Properties predicted by machine learning for materials that may not exist:

formula & space group & functional & reflectance at 450 nm [%] \\
\hline
Hf3C2Bi2 & P4/nmm, no. 129 & ML-DFT-r2SCAN & 42.9 \\
Ni16Sc6Ge7 & Fm-3m, no. 225 & ML-DFT-r2SCAN & 47.1 \\
YCuZn3 & P21/m & ML-DFT-r2SCAN & 52.5 \\
Ir3Pb4 & P63/mmc & ML-DFT-r2SCAN & 52.7 \\